{"compound": "RaBa(O2)2", "space_group": "Pnma", "system": "(021) surface", "method": "ML-r²SCAN", "valence band maximum below the vacuum level [eV]": 3.54}
{"compound": "trigonal MgGeTeO6", "space_group": "No. 149", "system": "(0001) surface", "method": "ML-r2SCAN+rVV10", "valence band maximum below the vacuum level [eV]": 7.07}
{"compound": "tetragonal Zn5TeS4", "space_group": "No. 119", "system": "(112) surface", "method": "ML-r²SCAN", "valence band maximum below the vacuum level [eV]": 5.85}
{"compound": "monoclinic (SF6)(F2)", "space_group": "No. 12", "system": "(11-1) surface", "method": "ML-r2SCAN+rVV10", "valence band maximum below the vacuum level [eV]": 9.73}